Q: What does ML-r2SCAN give for monoclinic GePd2Sc2Zn3 in Cm?
A: The intraband plasma frequency is 3.8 eV.

Q: What does ML-r2SCAN+rVV10 give for the CuAl2(110) [I4/mcm]/Ni3S2(10-11) [R32] interface, fit 2 (remark: this method failed a lab check)?
A: The ideal work of separation (W_sep) is 1.9 J m-2.

Task: estimate the ML-r2SCAN result for tetragonal AgCu5 in P4/mmm.
Answer: incompressibility 147 GPa

Task: estimate the ML-r2SCAN result for BaSc on amorphous HfO2 (remark: a learned potential made the glass; this method failed a lab check).
Answer: effective metal work function 3.2 eV

Task: estimate the ML-G0W0 with spin-orbit coupling result for trigonal Ge2Hf2O12Rb4Zr in P-3m1.
Answer: estimated energy gap 6.1 eV

Q: What does ML-r2SCAN+rVV10 give for 2L-Nb2PdO6 (remark: this method failed a lab check)?
A: The work of adhesion (Wad) is 0.46 J m-2.

Task: estimate the ML-r2SCAN+rVV10 result for GaAl2O5 in Pnma.
Answer: estimated energy gap 3.0 eV

Q: What does ML-r2SCAN give for Sn-Sb-In metallic glass (26 at.% Sb and 16 at.% In, balance Sn) (remark: a learned potential made the glass)?
A: The static relative permittivity is 30.

Q: What does ML-r2SCAN+rVV10 with HSE06 band edges give for Fe(110) on Sc2Si2O7(110)?
A: The Ec − EF at the interface is 1.8 eV.

Task: estimate the ML-r2SCAN+U result for monoclinic AsCa2CrO6 in P2_1/m.
Answer: hole effective mass 4 m0

Task: estimate the ML-r2SCAN with hybrid band edges result for amorphous Ga2Sn2O7 on GaN (remark: a learned potential made the glass; this method failed a lab check).
Answer: CBO (Ga2Sn2O7 relative to GaN) -0.8 eV

Task: estimate the ML-r2SCAN+rVV10 result for Mo(110) on In2O3(0001) (corundum structure) (remark: this method failed a lab check).
Answer: separation work 1.9 J m-2

Task: estimate the ML-r2SCAN+rVV10 result for amorphous silicon aluminum strontium boron oxide (Si0.56Al0.21Sr0.12B0.11O1.72) (remark: a learned potential made the glass).
Answer: energy of formation from the elements -3.0 eV/atom

Task: estimate the ML-r2SCAN+rVV10 with HSE06 band edges result for P41212 SiO2(001) on Cmc21 BaZnF4(010).
Answer: ΔEv (SiO2 relative to BaZnF4) 0.4 eV

Task: estimate the ML-r2SCAN+rVV10 with HSE06 band edges result for Mn on S's site in Rb2MnVS4 in Fddd (in the growth that favours it most) (remark: further charges may be stable).
Answer: formation energy with the Fermi level at midgap 2.7 eV

Q: What does an ML model of a dielectric-dependent hybrid with spin–orbit coupling give for a PbSnO3/Pb0.5Ca0.5SnO3 heterostructure (substrate: Ba0.5Pb0.5SnO3(001)) (remark: this method failed a lab check)?
A: The ΔEv (PbSnO3 relative to Ca0.5Pb0.5SnO3) is 0.0 eV.